Estimated by a model fitted to DFT

When a cobalt atom at an interstitial site beside antimony substituting for silicon in c-Si is calculated with ML-HSE06, the binding energy (Fermi level at the conduction band's bottom) is 0.06 eV.